# Values estimated by a neural network for real and hypothetical materials (not calculations)

[ML-r²SCAN] As2UO6 in Pca21, orthorhombic, at 300 kelvin: isotopically pure lattice thermal conductivity = 1.82 W/(m K)
[ML-r²SCAN] In4Mo24Pd25Ru7 in P1, triclinic: resistivity at 300 K = 82 μΩ cm
[ML-r2SCAN+rVV10] 1L-TiS3 supported on Cd(0001): unrelaxed work of separation = 0.56 J/m²
[ML-r²SCAN] La2SF4 in R-3m: bulk modulus = 104 GPa
[ML-r²SCAN] Zr4GeTe2 in I4/mcm, tetragonal: formation energy = -0.90 eV per atom
[ML-RPBE] CaLaV15Ni2Mo3 in R-3m, rhombohedral, (0001)-oriented surface: adsorption energy of HCOO by RPBE = -2.89 eV
[ML-HSE] ScGeO2(BO3) in Pnma, orthorhombic, antisite Sc on the B sublattice (ScB) (remark: further charges may be stable): transition level above valence band (+1/0) = 1.00 eV
[ML-r2SCAN+rVV10] NbIr3(110) [Pm-3m] covered by Li(100) [Im-3m] (remark: this method failed a lab check): work of separation = 3.19 J/m²
[ML-r²SCAN] Ni4Zn in I4/m, tetragonal, (231)-oriented surface: surface energy = 2.15 J/m²
[ML-r²SCAN] Ge6SRb in P-31c, trigonal, (11-22)-oriented surface: work function = 3.88 eV
[ML-r2SCAN+rVV10] AgGaTe2(110) [I-42d] covered by Hf3Ge2(110) [P4/mbm] (remark: this method failed a lab check): work of separation = 2.28 J/m²
[ML-r²SCAN] Sr5Ba2Pd17 in P3m1, trigonal, neutral Pd vacancy (VPd), Pd-rich limit: formation energy = 0.26 eV
[ML-r²SCAN] amorphous N80W7Zr13 (remark: a learned potential made the glass): density = 5.13 g/cm³
[ML-r2SCANh] CuAlSnSe4 in I-4, tetragonal (remark: without LO-TO splitting): highest zone-center phonon frequency = 358 cm⁻¹
[an ML model of a dielectric-dependent hybrid+SOC] BaHf0.75Ti0.25O3/SrHfO3 on a (001) KNbO3 substrate (remark: this method failed a lab check): hole barrier from the first layer into the second = 0.25 eV
[ML-HSE] NaYBr4 in P2/c, monoclinic: estimated band gap = 5.20 eV
[ML-r2SCAN+rVV10 with HSE06 band edges] ordered CuGa0.5Al0.5Te2 in I-4, tetragonal, Sb substitutional on Te (SbTe), in the growth limit that most favours this defect (remark: further charges may be stable): formation energy with Fermi level in mid gap = 0.48 eV
[ML-r2SCAN+rVV10] Fdd2 PtF4(100) on I-42d AgGaS2(101), fit 2 (remark: this method failed a lab check): work of separation = 1.38 J/m²
[ML-r2SCAN with HSE06 band edges] C16H16O6 in P-1, triclinic, Mg substitutional on H (MgH), in the growth limit that most favours this defect (remark: further charges may be stable): formation energy with Fermi level in mid gap = 2.65 eV
[ML-r2SCAN with HSE06 band edges] Mg5(BO3)3F in Pnma, orthorhombic, N substitutional on O (NO), in the growth limit that most favours this defect (remark: further charges may be stable): formation energy with Fermi level in mid gap = 2.11 eV
[ML-r²SCAN] Ir6Rh5Sn in R-3m, rhombohedral: formation energy = -0.02 eV per atom
[ML-r²SCAN] TaCo3B2 in P21/m, monoclinic: estimated band gap = 0.00 eV
[ML-r2SCAN+rVV10 with HSE06 band edges] CsCdBr3 in P63/mmc, hexagonal, In substitutional on Cd (InCd), in the growth limit that most favours this defect (remark: further charges may be stable): formation energy with Fermi level in mid gap = 0.03 eV
[ML-r²SCAN] Nb3Ir in contact with GaN(000-1): interface energy = 1.11 J/m²
[ML-r2SCAN+rVV10] BiF5 in I4/m, tetragonal, (114)-oriented surface, from the bulk band edges: ionization potential = 11.12 eV
[an ML model of a dielectric-dependent hybrid+SOC] β-AlIn0.5Ga0.5O3/β-Al1.25In0.25Ga0.5O3 on a (010) β-In0.25Ga1.75O3 substrate (remark: this method failed a lab check): electron barrier from the first layer into the second = 0.64 eV
[ML-r²SCAN] LiMnIrAl in F-43m, cubic: bulk modulus = 143 GPa
[ML-r2SCAN+rVV10] Rb4Ba2TeH2S12 in I41/amd, tetragonal: hole mass = 4.2 m_e
[ML-r2SCAN+rVV10] ScPdSb(110) [F-43m] covered by NiSi2(111) [Fm-3m] (remark: this method failed a lab check): work of separation = 1.81 J/m²
[an ML model of the study of a defect (r2SCAN, against HSE06's band edges)] ordered Sc0.25Ga0.75N in Cm, monoclinic, Cu interstitial defect (Cu(i)) (remark: further charges may be stable): defect's formation energy in mid-gap, under the growth that favours it = 2.71 eV
[ML-HSE] CsMgTaO4 in I-4, tetragonal: electronic permittivity = 2.48
[ML-r2SCAN+rVV10] non-crystalline aluminum strontium oxynitride (Sr/(Al+Sr) = 0.36, N/(N+O) = 0.32) (remark: a learned potential made the glass): formation energy = -2.58 eV/atom